compound, space group, system, theory, remark, result
NaCaPt6Gd2B2(110) slab, "Cmc2_1, No. 36", -, ML-r2SCAN meta-GGA, -, work function φ 3.22 eV
SrBi12Sc10HfO36, "P1, No. 1", at 300 K, ML-r2SCAN meta-GGA, -, lattice contribution to thermal conductivity in the isotopically pure limit 1.52 W/m·K
Co(0001)/B-terminated TiB2(0001) (aluminium diboride structure), -, -, ML-r2SCAN+rVV10, this method failed a lab check, reversible work per unit area to separate the interface into two free surfaces 5.01 J m⁻²
TlSc3Se5, "C2/m, No. 12", temperature: 300, ML-r2SCAN meta-GGA, -, "isotropic average of the lattice thermal conductivity tensor at 300 K without isotopic disorder (phonon Boltzmann equation, r2SCAN meta-GGA) 0.88 W/m·K"
amorphous SiO2/HfO2 with an oxide layer of 75% Ta and 25% Po, -, -, ML-r2SCAN meta-GGA, a learned potential made the glass; this method failed a lab check; the HfO2 is largely crystalline, threshold voltage shift ΔV_th -0.675 V
Zr4Al2S, "Amm2, No. 38", -, ML-HSE06 hybrid DFT, -, estimated electronic band gap 0.00 eV
Li4Ge, "P2_13, No. 198", Sb replacing Ge (SbGe), ML-r2SCAN with HSE06 band edges, further charges may be stable, (1+/0) donor level above the valence band 0.50 eV
CuAlSe2(110)/SrTe(100), -, -, ML-r2SCAN+rVV10 with HSE06 band edges, -, VBO (film − the substrate) -0.22 eV
InAlSe3(201) slab, "C2/m, No. 12", -, ML-r2SCAN meta-GGA, -, IP 6.14 eV
In12Sn3Bi(111) slab, "P4/mmm, No. 123", -, ML-GGA-PBEsol, -, surface energy σ 0.40 J m⁻²
Mo, Im-3m, dilute Si solute, ML-r2SCAN meta-GGA, -, impurity solution energy relative to its pure element -0.54 eV
ScP contact on InGaAs2(110), -, -, ML-r2SCAN meta-GGA, -, interfacial energy γ 0.59 J m⁻²